Estimates, from a fitted model

# ML-estimated bulk modulus B [GPa]; ML-estimated thermal conductivity [W/(m K)]; ML-estimated melting point [kelvins]; ML-estimated Debye temperature [K]; ML-estimated Young's modulus [gigapascals]
Gd₂B₄O₉ is 161 5.7 1600 596 200
Fe4Rh is 160 41 1600 383 185
YN6 is 50 4.6 860 367 61
Zn3Se is 55 11 900 252 69
FeAsPdSeO7 is 46.3 3.1 1000 303 65
NaInSi₃O₈ is 76 2.5 1600 490 101
CeO3Si is 131 3.5 2100 448 150
Rb2IrO3 is 46.8 1.9 1200 217 54